Surrogate-model predictions

We ran ML-estimated r²SCAN+rVV10 on the F-43m CuI(100)/Pnma YF3(010) interface and found that its work per unit area to separate the interface into two free surfaces is 0.2 J/m^2.